Estimates for ideal, clean interfaces

TeO2 (100)/BaSnF6 (01-12) junction
functional: surrogate r2SCAN+rVV10
separation work: 0.43 J/m^2

LaSF (101)/cubic GeTe (100) junction
functional: surrogate r2SCAN+rVV10
separation work: 0.99 J/m^2

CrB (111)/Sr4As2O (001) junction
functional: surrogate r2SCAN+rVV10
remark: this method failed a lab check: work of separation
separation work: 1.16 J/m^2

Cu2GeTe3 (101)/GaGeTe (0001) junction
functional: surrogate r2SCAN+rVV10
remark: this method failed a lab check: work of separation
separation work: 0.32 J/m^2

Rh (111)/tetragonal BaTiO3 (110) junction
functional: surrogate r2SCAN+rVV10
remark: this method failed a lab check: work of separation
separation work: 1.36 J/m^2

Fe2B (101)/ScTe (10-10) junction
functional: surrogate r2SCAN+rVV10
separation work: 1.36 J/m^2

Fm-3m ScB12(111) on P63/mmc Ti(0001)
functional: surrogate r2SCAN+rVV10
separation work: 8.68 J/m^2

Ni2In3 (0001)/cubic GaN (100) junction
functional: surrogate r2SCAN+rVV10
remark: this method failed a lab check: work of separation
separation work: 2.89 J/m^2

ZrRh3 (100)/tetragonal YSi2 (101) junction
functional: surrogate r2SCAN+rVV10
separation work: 4.99 J/m^2

PtSi (011)/Ru2B3 (10-12) junction
functional: surrogate r2SCAN+rVV10
separation work: 3.17 J/m^2

Fd-3m MgAl2O4(100) on R-3m Ba3V2O8(01-15)
functional: surrogate r2SCAN+rVV10
separation work: 1.6 J/m^2

CuZn (110)/Pt-terminated delafossite-structured PtCoO2 (0001) stack
functional: surrogate r2SCAN+rVV10
remark: this method has passed no lab check, and failed one on pairs that react
ideal work of separation (W_sep): 4.76 J/m^2

ZrPtGe (001)/Ti2O (0001) junction
functional: surrogate r2SCAN+rVV10
separation work: 4.53 J/m^2

Nb3S4 (10-10)/SrIn2O4 (001) junction
functional: surrogate r2SCAN+rVV10
remark: this method failed a lab check: work of separation
separation work: 2.1 J/m^2

Ca (100)/IrSi (011) junction
functional: surrogate r2SCAN+rVV10
separation work: 2.55 J/m^2

BeF2 (10-10)/BaAu2O4 (110) junction
functional: surrogate r2SCAN+rVV10
separation work: 1.11 J/m^2

Fm-3m YH2(111) on P-3m1 Er2O2Se(0001)
functional: surrogate r2SCAN+rVV10
remark: this method failed a lab check: work of separation
separation work: 2.04 J/m^2

Pa (101)/Cu3TaTe4 (110) junction
functional: surrogate r2SCAN+rVV10
remark: this method failed a lab check: work of separation
separation work: 1.86 J/m^2

Nb3Pt (111)/K2Se3 (110) junction
functional: surrogate r2SCAN+rVV10
remark: this method failed a lab check: work of separation
separation work: 2.43 J/m^2

TaSi2 (0001)/CaCd2Sb2 (10-11) junction
functional: surrogate r2SCAN+rVV10
remark: this method failed a lab check: work of separation
separation work: 1.53 J/m^2

PtGe (001)/Hf3AlN (001) junction
functional: surrogate r2SCAN+rVV10
separation work: 3.17 J/m^2

Ag2ZnSiS4 (010)/CaMg2As2 (10-11) junction
functional: surrogate r2SCAN+rVV10
separation work: 0.63 J/m^2

Au (001)/CuAl2-structured Mo2B (101) stack
functional: surrogate r2SCAN+rVV10
remark: this method has passed no lab check, and failed one on pairs that react
ideal work of separation (W_sep): 3.44 J/m^2

TmMg (110)/MnBi (10-10) junction
functional: surrogate r2SCAN+rVV10
separation work: 1.8 J/m^2